formula  space group  system  functional  isotopically pure lattice thermal conductivity [W/(m K)]
LuIn(BO3)2  R-3  at 300 K  ML-r²SCAN  10.6